Estimated by a model fitted to DFT

Formula; Method; Remark; Ideal work of separation (W_sep) [J/m2]
cubic TbHg (100)/hexagonal Zr₅Si₃ (10-10) interface; ML-predicted r²SCAN+rVV10; -; 2.98
orthorhombic Pt₃Ge₂ (100)/cubic LiI (110) interface; ML-predicted r²SCAN+rVV10; this method failed a lab check: work of separation; 0.92
cubic ScPt₃ (111)/hexagonal TaS₂ (0001) interface; ML-predicted r²SCAN+rVV10; -; 2.15
tetragonal Hf₃Ge (100)/cubic Li (100) interface; ML-predicted r²SCAN+rVV10; -; 1.9